Estimated by a model fitted to DFT

Formula; Theory; Remark; Ideal work of separation [J/m²]
Mg3Nb6O11(10-10) with a BiTi8O7(010) overlayer; ML-r²SCAN+rVV10; this method failed a lab check: work of separation; 1.8
Co2MnSi(111) with a Co2MnGa(100) overlayer; ML-r²SCAN+rVV10; -; 4.8